# Approximate values from a learned model for real and hypothetical materials

- Zr4Co2N (Fd-3m): ML-r2SCAN (remark: without LO-TO splitting) top zone-centre optical mode 497 cm-1
- monoclinic MnNaO4Tl2 (P21/m): ML-r2SCAN+U (remark: without LO-TO splitting) top zone-centre optical mode 702 cm-1